Machine-learning estimates, not calculations

Q: What does ML-estimated r²SCAN+rVV10 give for cubic CoSi(100) on a β-Zr$_2$N$_2$S(0001) substrate (remark: this method failed a lab check: work of separation)?
A: The ideal work of separation (W$_{sep}$) is 2.05 J/m².

Task: estimate the ML-estimated r²SCAN+rVV10 result for cubic SrZrO$_3$(110) on a tetragonal LaOF(001) substrate.
Answer: ideal work of separation (W$_{sep}$) 1.82 J/m²